These calculated values have been blurred a little, so none is exact

{"formula": "4H-SiC", "sg": "P6₃mc, hexagonal", "case": "pair made of gallium on the silicon site and chlorine on the carbon site", "xc": "approximate HSE06", "binding energy of the complex (energy cost of separating the pair) for Cl_{C}[+1] + Ga_{Si}[−1] ⇌ (Cl_{C}–Ga_{Si})[0] [eV]": 1.26}
{"formula": "c-Si", "case": "pair made of a substitutional aluminum impurity and a substitutional aluminum impurity", "xc": "approximate HSE06", "(0/−1) defect level below the bottom of the conduction band [eV]": 0.4}
{"formula": "o-HfO₂", "sg": "Pca2₁, orthorhombic", "case": "pair made of interstitial hydrogen and yttrium on the hafnium site", "xc": "approximate HSE06", "binding energy of the complex (energy cost of separating the pair) for Y_{Hf}[0] + Hᵢ[+1] ⇌ (Y_{Hf}–Hᵢ)[+1] [eV]": 0.22}
{"formula": "beta-Ga2O3", "sg": "C2/m", "case": "Be on Ga's site next to Li on Ga's site", "xc": "approximate HSE06", "(−2/−3) defect level above the top of the valence band [eV]": 2.36}
{"formula": "zircon-type HfSiO₄", "case": "pair made of a hafnium-site vacancy and silicon on the hafnium site", "xc": "approximate HSE06", "remark": "the host may rearrange around Si_Hf–v_Hf(+2); the host may rearrange around Si_Hf–v_Hf(+1)", "(+2/+1) defect level above the top of the valence band [eV]": 0.87}
{"formula": "ZrHfO₄", "sg": "Pc, monoclinic", "case": "pair made of tungsten on the hafnium site and aluminum on the hafnium site, ordered alloy", "xc": "approximate HSE06", "binding energy of the complex (energy cost of separating the pair) for Al_{Hf}[−1] + W_{Hf}[+1] ⇌ (Al_{Hf}–W_{Hf})[0] [eV]": 0.18}
{"formula": "corundum Al₂O₃", "case": "cobalt diffusing interstitially, q = +3", "xc": "approximate r²SCAN", "remark": "At the highest saddle the closed shell isn't the lowest electronic state; If the spin changes on the way, to 4 unpaired electrons, the barrier in r2SCAN in the smaller cell could be as low as 4.15 eV; If the spin changes on the way, to 2 unpaired electrons, the barrier in r2SCAN could be as low as 3.87 eV; If the spin changes on the way, to 2 unpaired electrons, the barrier in HSE06 could be as low as 3.60 eV", "migration barrier along [0 0 1] [eV]": 3.68}
{"formula": "2H-WS₂", "sg": "P6₃/mmc, hexagonal", "case": "pair made of interstitial hydrogen and a sulfur-site vacancy", "xc": "approximate HSE06", "binding energy of the complex (energy cost of separating the pair) for V_{S}[0] + Hᵢ[0] ⇌ (V_{S}–Hᵢ)[0] [eV]": 1.71}
{"formula": "α-quartz GeO2", "sg": "P3121", "case": "Al on Ge's site next to P on Ge's site", "xc": "approximate HSE06", "binding energy of the complex (energy cost of separating the pair) for Al_{Ge}[−1] + P_{Ge}[+1] ⇌ (Al_{Ge}–P_{Ge})[0] [eV]": 1.04}
{"formula": "molybdenite (MoS₂)", "sg": "P6₃/mmc, hexagonal", "case": "pair made of nitrogen on the sulfur site and nitrogen on the sulfur site", "xc": "approximate HSE06", "binding energy of the complex (energy cost of separating the pair) for N_{S}[0] + N_{S}[0] ⇌ (N_{S}–N_{S})[0] [eV]": 0.07}
{"formula": "β-Si₃N₄", "sg": "P6₃/m, hexagonal", "case": "pair made of magnesium on the silicon site and magnesium on the silicon site", "xc": "approximate HSE06", "remark": "Mg_Si–Mg_Si(-4) may not be converged", "binding energy of the complex (energy cost of separating the pair) for Mg_{Si}[−2] + Mg_{Si}[−2] ⇌ (Mg_{Si}–Mg_{Si})[−4] [eV]": -2.47}
{"formula": "B3 AlAs", "case": "pair made of beryllium on the aluminum site and beryllium on the aluminum site", "xc": "approximate HSE06", "(−1/−2) defect level below the bottom of the conduction band [eV]": 1.85}
{"formula": "CuAu-type GaInAs₂", "case": "pair made of silicon on the gallium site and sulfur on the arsenic site, ordered alloy", "xc": "approximate HSE06", "binding energy of the complex (energy cost of separating the pair) for neutral pair from neutral constituents [eV]": -0.56}
{"formula": "3C-GaP", "case": "pair made of tellurium on the phosphorus site and silicon on the gallium site", "xc": "approximate HSE06", "binding energy of the complex (energy cost of separating the pair) for Fermi level at the valence band maximum [eV]": -0.51}
{"formula": "ZnGaInO₄", "sg": "P2/m, monoclinic", "case": "pair made of nitrogen on the oxygen site and gallium on the zinc site, ordered alloy", "xc": "approximate HSE06", "remark": "Ga_Zn–N_O(+4) may not be converged", "(+4/+1) defect level above the top of the valence band [eV]": 0.15}
{"formula": "C", "sg": "Fd-3m, cubic", "case": "pair made of a substitutional germanium impurity and a substitutional arsenic impurity", "xc": "approximate HSE06", "binding energy of the complex (energy cost of separating the pair) for As_{C}[+1] + Ge_{C}[0] ⇌ (As_{C}–Ge_{C})[+1] [eV]": -2.36}
{"formula": "wurtzite GaN", "sg": "P63mc", "case": "B on Ga's site next to Cd on Ga's site", "xc": "approximate HSE06", "binding energy of the complex (energy cost of separating the pair) for Fermi level at the valence band maximum [eV]": 0.48}
{"formula": "cubic Y₂O₃", "sg": "Ia-3, cubic", "case": "pair made of germanium on the yttrium site and aluminum on the yttrium site", "xc": "approximate HSE06", "(+2/+1) defect level above the top of the valence band [eV]": 1.31}
{"formula": "wurtzite AlN", "sg": "P6₃mc, hexagonal", "case": "pair made of sulfur on the nitrogen site and oxygen on the nitrogen site", "xc": "approximate HSE06", "binding energy of the complex (energy cost of separating the pair) for O_{N}[−1] + S_{N}[+1] ⇌ (O_{N}–S_{N})[0] [eV]": 1.09}
{"formula": "diamond-cubic Ge", "sg": "Fd-3m, cubic", "case": "pair made of interstitial fluorine and a substitutional aluminum impurity", "xc": "approximate HSE06", "binding energy of the complex (energy cost of separating the pair) for Al_{Ge}[−1] + Fᵢ[−1] ⇌ (Al_{Ge}–Fᵢ)[−2] [eV]": 0.21}
{"formula": "baddeleyite (ZrO₂)", "case": "pair made of fluorine on the oxygen site and fluorine on the oxygen site", "xc": "approximate HSE06", "(+1/0) defect level above the top of the valence band [eV]": 4.91}
{"formula": "bixbyite In₂O₃", "case": "pair made of interstitial fluorine and carbon on the oxygen site", "xc": "approximate HSE06", "remark": "C_O–F_i(+2) can rearrange into a lower defect; at or just beyond a band edge in HSE06", "(+2/0) defect level below the bottom of the conduction band [eV]": -0.06}
{"formula": "cubic BAs", "case": "pair made of beryllium on the boron site and arsenic on the boron site", "xc": "approximate HSE06", "(0/−1) defect level below the bottom of the conduction band [eV]": -0.15}
{"formula": "ZnTe", "sg": "F-43m", "case": "P on Te's site next to a vacancy of Zn", "xc": "approximate HSE06", "remark": "the host may rearrange around P_Te–v_Zn(+1); P_Te–v_Zn can rearrange into a lower defect", "(+1/−1) defect level below the bottom of the conduction band [eV]": 1.83}